Estimated by a model fitted to DFT

A tantalum–germanium defect pair (Ta_Ga–Ge_Ga) in ZB gallium monoarsenide was studied in surrogate HSE06, where its binding energy of the complex (neutral defects, energy cost of separating the pair) equals 0.06 eV.
A zirconium–phosphorus defect pair (Zr_Ga–P_Ga) in β-gallium sesquioxide was studied in surrogate HSE06, where its binding energy of the complex (Fermi level at the host's own trapped hole's level, energy cost of separating the pair) equals -0.52 eV.
A boron–arsenic defect pair (B_Be–As_Be) in wurtzite beryllium monoxide was studied in ML-estimated HSE06, where its binding energy of the complex (As_Be^••• + B_Be^• ⇌ (As_Be-B_Be)^••••, energy cost of separating the pair) equals -2.05 eV.
A carbon–tantalum defect pair (C_i–Ta_Hf) in ferroelectric orthorhombic hafnium(IV) oxide was studied in surrogate HSE06, where its binding energy of the complex (Ta_Hf^• + C_i^× ⇌ (Ta_Hf-C_i)^•, energy cost of separating the pair) equals 0.55 eV.
Within surrogate HSE06, a titanium–nickel defect pair (Ti_Y–Ni_Y) in cubic yttrium sesquioxide in Ia-3, no. 206 is found to have a binding energy of the complex (Ni_Y^× + Ti_Y^• ⇌ (Ni_Y-Ti_Y)^•, energy cost of separating the pair) of 0.37 eV.
Within ML-HSE06, a strontium–tin defect pair (Sr_Ga–Sn_In) in CuAu-I ordered In0.5Ga0.5As (an ordered alloy) is found to have a binding energy of the complex (Fermi level in the middle of the gap, energy cost of separating the pair) of 0.32 eV.
Within surrogate HSE06, a lithium–carbon defect pair (Li_i–C_i) in diamond cubic elemental silicon in Fd-3m, no. 227 is found to have a binding energy of the complex (C_i′ + Li_i^• + e⁻ ⇌ (C_i-Li_i)′, energy cost of separating the pair) of 1.3 eV.
Within ML-estimated HSE06, a vacancy–lithium defect pair (Vac_Al–Li_Al) in wurtzite aluminium nitride is found to have a binding energy of the complex (Li_Al′′ + Vac_Al^× ⇌ (Li_Al-Vac_Al)′′, energy cost of separating the pair) of 0.23 eV.
Within ML-estimated HSE06, a vacancy–platinum defect pair (Vac_C–Pt_C) in 3C-carborundum is found to have a binding energy of the complex (neutral defects, energy cost of separating the pair) of 3.12 eV.
A tin–chlorine defect pair (Sn_Ti–Cl_O) in anatase titanium(IV) oxide in I41/amd, no. 141 was studied in ML-estimated HSE06, where its binding energy of the complex (Cl_O^••• + Sn_Ti^× ⇌ (Cl_O-Sn_Ti)^•••, energy cost of separating the pair) equals -0.1 eV.
Within ML-predicted HSE06, As on O's site next to S on O's site in α-quartz SiO2 in P3221 is found to have a binding energy of the complex (As_O′ + S_O^× ⇌ (As_O-S_O)′, energy cost of separating the pair) of 0.51 eV.
A tungsten–tantalum defect pair (W_In–Ta_Ga) in indium gallium zinc oxide in P2/m, no. 10 (an ordered alloy) was studied in ML-HSE06, where its binding energy of the complex (neutral defects, energy cost of separating the pair) equals -0.38 eV.
A sodium–lanthanum defect pair (Na_Ga–La_Ga) in hexagonal gallium mononitride was studied in ML-estimated HSE06, where its binding energy of the complex (neutral defects, energy cost of separating the pair) equals 0.52 eV.
Within ML-estimated HSE06, Mg on Zn's site next to interstitial Li in ZnTe in F-43m is found to have a binding energy of the complex (Mg_Zn^× + Li_i^• ⇌ (Mg_Zn-Li_i)^•, energy cost of separating the pair) of 0.06 eV.
Within surrogate HSE06, Si on Al's site next to interstitial Cu in α-Al2O3 in R-3c is found to have a binding energy of the complex (Si_Al′ + Cu_i^• ⇌ (Si_Al-Cu_i)^×, energy cost of separating the pair) of 2.14 eV.
Within ML-HSE06, a vacancy–lanthanum defect pair (Vac_Zr–La_Hf) in ordered Hf0.5Zr0.5O2 in Pc, no. 7 (an ordered alloy) is found to have a binding energy of the complex (La_Hf^• + Vac_Zr^× ⇌ (La_Hf-Vac_Zr)^•, energy cost of separating the pair) of 1.56 eV.
Within estimated HSE06, Cl on O's site next to Sn on Zr's site in monoclinic ZrO2 in P21/c is found to have a binding energy of the complex (Fermi level at the host's own trapped hole's level, energy cost of separating the pair) of 0.14 eV.
A vacancy–magnesium defect pair (Vac_Si–Mg_Si) in disilicon dinitride oxide in Cmc21, no. 36 was studied in ML-estimated HSE06, where its binding energy of the complex (Mg_Si^× + Vac_Si^• ⇌ (Mg_Si-Vac_Si)^•, energy cost of separating the pair) equals 2.59 eV.
A selenium–selenium defect pair (Se_O–Se_O) in antiferrodistortive strontium titanium trioxide was studied in ML-predicted HSE06, where its binding energy of the complex (neutral defects, energy cost of separating the pair) equals 0.1 eV.
Within surrogate HSE06, a magnesium–barium defect pair (Mg_W–Ba_W) in 2H-tungsten(IV) selenide in P63/mmc, no. 194 is found to have a binding energy of the complex (Ba_W′ + Mg_W′ ⇌ (Ba_W-Mg_W)′′, energy cost of separating the pair) of 1.41 eV.
A chlorine–aluminum defect pair (Cl_i–Al_Sn) in tetragonal rutile tin(IV) oxide was studied in surrogate HSE06, where its binding energy of the complex (neutral defects, energy cost of separating the pair) equals 3.18 eV.
Within estimated HSE06, La on Ge's site next to Sn on Ge's site in diamond-cubic Ge in Fd-3m is found to have a binding energy of the complex (neutral defects, energy cost of separating the pair) of 0.1 eV.
Ag on Mg's site next to P on O's site in MgO in Fm-3m was studied in ML-estimated HSE06, where its binding energy of the complex (Ag_Mg^× + P_O^• ⇌ (Ag_Mg-P_O)^•, energy cost of separating the pair) equals 1.1 eV.
Within ML-HSE06, a beryllium–beryllium defect pair (Be_i–Be_i) in argutite (germanium(IV) oxide) is found to have a binding energy of the complex (Be_i^•• + Be_i^•• ⇌ (Be_i-Be_i)^••••, energy cost of separating the pair) of -1.15 eV.
Within ML-HSE06, a rhenium–niobium defect pair (Re_W–Nb_W) in 2H-tungsten(IV) sulfide in P63/mmc, no. 194 is found to have a binding energy of the complex (Nb_W′ + Re_W^• ⇌ (Nb_W-Re_W)^×, energy cost of separating the pair) of 0.43 eV.
Ge on Zr's site next to La on Zr's site in ZrSiO4 in I41/amd was studied in estimated HSE06, where its binding energy of the complex (Ge_Zr^× + La_Zr′ ⇌ (Ge_Zr-La_Zr)′, energy cost of separating the pair) equals 0.28 eV.
C on B's site next to P on N's site in h-BN in P63/mmc was studied in ML-estimated HSE06, where its binding energy of the complex (Fermi level at the valence band maximum, energy cost of separating the pair) equals 0.45 eV.
Within ML-HSE06, Ba on In's site next to K on In's site in bixbyite In2O3 in Ia-3 is found to have a binding energy of the complex (Ba_In′ + K_In^× ⇌ (Ba_In-K_In)′, energy cost of separating the pair) of 0.91 eV.
Within ML-predicted HSE06, a zinc–niobium defect pair (Zn_O–Nb_Zn) in wurtzite zinc monoxide in P63mc, no. 186 is found to have a binding energy of the complex (Fermi level at the valence band maximum, energy cost of separating the pair) of -2.84 eV.
The complex formed by a zinc monovacancy and substitutional potassium on the zinc site in cubic zinc sulphide was studied in estimated HSE06, where its binding energy of the complex (Fermi level at the valence band maximum, energy cost of separating the pair) equals 1.77 eV.
A vacancy–beryllium defect pair (Vac_Ga–Be_Ga) in zinc-blende gallium monophosphide in F-43m, no. 216 was studied in surrogate HSE06, where its binding energy of the complex (Be_Ga′ + Vac_Ga^× + h⁺ ⇌ (Be_Ga-Vac_Ga)^×, energy cost of separating the pair) equals 0.8 eV.
A titanium–tantalum defect pair (Ti_Mo–Ta_Mo) in 2H-moly disulfide was studied in ML-HSE06, where its binding energy of the complex (Fermi level at the valence band maximum, energy cost of separating the pair) equals -0.04 eV.